## Sc3Zn2In4 (C2/m)
ML-DFT (r2SCAN) results
K/G: 1.58

## MgRh2Zn3 (P6/mmm)
ML-DFT (r2SCAN) results
elastic stiffness C44: 47.2 GPa

## Zr3MoAl3Ir2 (P-62m)
ML-DFT (r2SCAN) results
interband ε2 at 1 eV: 30.5

## Cs2MnTiSe4 (Fddd)
ML-r2SCAN+rVV10 shifted to the HSE06 gap results
static index of refraction (electronic only): 2.15